Estimates, from a fitted model

# ML-estimated formation enthalpy [eV/atom]
manganese aluminum carbide Mn2AlC -0.20
thallium selenide Tl5Se3 -0.32
potassium iridium oxide K2Ir2O4 (P2_1/c) -1.18
Zn6H14O5 -0.70
rubidium selenide RbSe -1.09
lead manganese oxide Pb2Mn3O8 -1.71
silver iron fluoride AgFeF4 -2.10
GeRh8 -0.14